Neural-network predictions for possibly hypothetical materials.

crystalline V3ZrN4 on ZrO2, with 2 O/nm² at the interface by ML-DFT (r2SCAN) (remark: a learned potential made the glass; this method failed a lab check) -> gate electrode EWF 4.1 eV
In3V on ZrO2 by ML-DFT (r2SCAN) (remark: a learned potential made the glass; this method failed a lab check) -> gate electrode EWF 4.0 eV